Estimates, from a fitted model

Columns: ML-estimated heat conductivity [W/m·K]; ML-estimated bulk modulus [GPa]
TiO5Se | 3.21 59
Gd1.84Y0.16O3 | 4.07 136
PrTaO4 | 2.54 156
MgSnO3 | 11.5 163
LiY0.04Tb0.96F4 | 4.12 85
NiSb3 | 21.3 88
SrFMnBiSe3 | 0.79 44.0
Mn3Ge2O6 | 3.98 119
SrSn5 | 13.4 42.8
Ca2HfSn2 | 4.15 55
SePb2Br5 | 0.445 21.1
ZnInGaSe4 | 2.51 41.7
Fe4LaN12 | 8.2 113
S5Al2As6 | 2.23 17.6
KLaSi2O6 | 1.93 66
RbBrCl2 | 0.56 9.9
Rb2AgTiF6 | 1.00 40.4
CsNa3Zn3F10 | 2.05 58
Sc0.92Yb0.08BO3 (R-3c) | 15.0 164
Ba2SrSb2 | 1.36 26.8
N1.315Fe1.315Al0.23O4 | 4.25 68
ZrPCl (Pmmn) | 5.6 30.1
PbIn2Se4 (R-3m) | 0.77 47.4
SbAsRh | 10.7 135
YbNi2Te2 (P-3m1) | 9.4 64
ordered K0.5Li1.5Se | 3.33 29.1
NaCaF3 (Pm-3m) | 3.62 56
K3Br9Bi2 | 0.331 13.8
ScSiSb | 24.0 83
CaTi0.15Hf0.85O3 | 2.75 160
Hf3Ni3O4 | 8.7 198
LuSe3 (Pm-3m) | 12.2 52